- Zn2PI (space group No. 33), temperature: 300: ML-r²SCAN+rVV10 direction-averaged phonon thermal conductivity of the isotopically pure crystal at 300 K from the Boltzmann transport equation with r2SCAN 0.87 W m-1 K-1
- Mg4Be2SiS8 (space group P-1): ML-DD-RSH-CAM with spin-orbit coupling estimated band gap 4.93 eV
- LaGdGeO5 (space group No. 65): ML-r2SCAN meta-GGA ΔHf -3.07 eV per atom
- TiCo3 (space group No. 63): ML-r2SCAN meta-GGA G-modulus 77 GPa